## ScHf₃N (P3m1, #156)
ML-DFT-r2SCAN results
permittivity at 633 nm (ε2): 16.4

## Y2RuSi2 (C2/m)
ML-DFT-r2SCAN results
elastic constant (C33): 202 GPa

## BaCa2Si2Al2 (R-3m)
ML-DFT-r2SCAN results
states at Fermi level: 0.337 per eV per atom

## Zr₃ScAlAu₅ (P4/mmm, #123)
ML-DFT-r2SCAN results
plasmonic quality −ε1/ε2 at 633 nm: 0.28

## Ca₄Hf₃Al₄Si₂O₂₀ (Cm, #8)
ML-DFT-r2SCAN results
vibrational free energy (600 K): -21 meV/atom

## Li₂SnP₂ (I4̄2d, #122)
ML-r²SCAN shifted to the HSE06 gap results
refractive index at 589 nm (across c): 3.23

## HfCu8Ga2 (C2/m)
ML-DFT-r2SCAN results
states at Fermi level with spin-orbit coupling: 0.305 per eV per atom

## Zr2GaRh3 (Cmmm)
ML-DFT-r2SCAN results
sunlight absorbed by an opaque piece: 46.9 %